Surrogate-model predictions for known or invented materials

Calculations on β-Al1.5In0.25Ga0.25O3/β-Al0.75Ga1.25O3 on β-Al0.25In0.5Ga1.25O3(010) with an ML model of a dielectric-dependent hybrid + SOC (remark: this method failed a lab check) yield a band offset CBM(β-Al0.75Ga1.25O3) − CBM(β-Al1.5In0.25Ga0.25O3) of -0.2 eV.